ML estimates for real and hypothetical materials.

With ML-r²SCAN+rVV10, we obtain for P63mc ZnO(11-20) on P63/mmc Co(0001) (remark: this method failed a lab check) an ideal work of separation (W_sep) of 2.07 J m⁻².